Surrogate-model predictions

Q: What does ML-HSE06 give for Se at a site normally held by O paired with substitutional Mo on the In site at nearest-neighbour distance in bixbyite In2O3 (Ia-3)?
A: The binding energy for Mo_In(+3) + Se_O(+2) → Mo_In–Se_O(+5) is -1.59 eV.

Task: estimate the ML-estimated HSE06 result for C on O's site next to interstitial Be in zircon (ZrSiO4) (remark: shallow levels aren't counted).
Answer: location of ε(+2/+1) above the valence band edge 2.35 eV

Task: estimate the surrogate r2SCAN result for Zn_Si with a neighbouring V_Si, q = -1 in SiC (P63mc) (4H).
Answer: migration barrier 3.91 eV

Q: What does ML-estimated HSE06 give for the B_Ga-Ni_i complex in ZB GaAs?
A: The binding energy (positive if they attract) (B_Ga(0) + Ni_i(+1) → B_Ga–Ni_i(+1)) is 0.12 eV.